Estimates, from a fitted model

For each compound: ML-estimated total thermal conductivity [W m⁻¹ K⁻¹]; ML-estimated volume per atom [Å³ per atom]; ML-estimated bulk modulus B [GPa]; ML-estimated highest phonon frequency [meV]
Ti0.9Sn0.1O2: 4.88 10.72 200 100
In4PtSe8: 1.48 26.3 36 30
KNa6CrO6: 1.68 14.46 48 91
LiY0.85Sc0.15F4: 4.50 11.84 78 62
KPr(WO4)2: 2.54 13.96 90 110
Er3Ge2IS8: 1.06 23.8 45 53
RbFe2Cl5: 1.03 24.9 20 40
Zn0.9Mg0.1Se: 5.3 23.0 63 36
tetragonal Nd2Ge2O7 (P4_1): 1.93 13.19 130 100
RbSmGeS4: 1.08 26.6 26 52
FeSn4Ge4: 11.7 21.4 73 30
Ta3.6P0.4GeTe4: 1.09 24.7 54 43
SrFBaBiS3: 0.78 25.3 43 43
NbNi2Te2: 7.3 19.45 57 35
TlO: 1.95 17.60 59 55
AlBr2: 2.10 32.7 10 59
ScSbIr: 9.4 19.22 140 29
AlSiTe3: 1.24 29.3 32 67
LiAg5B2Se6: 0.364 21.1 39 97
Ba5Sn2P6: 1.18 30.7 42 40
orthorhombic SrCaAl4O8 (Imm2): 2.95 12.80 100 110
Cd2Ga2Se5: 1.79 25.4 43 36
BaSc2S4 (Pnma): 2.01 22.8 71 46
Cd3Al2Ge3O12: 3.70 10.91 160 110
ErAu2FO4: 3.12 13.01 130 84
CaCoGe4O10: 2.86 12.09 120 110
MgGa4Se7: 1.66 24.7 43 41
Yb4Si3O12: 4.88 12.31 150 120
trigonal Hf0.5Ti0.5Se2 (P-3m1): 2.87 23.1 39 34
CsCa2EuI2Br5: 0.58 38.6 17 26
Tl3NbSe4: 0.347 30.1 24 35
Fe3.76P12Ta0.24Y: 7.7 13.93 150 62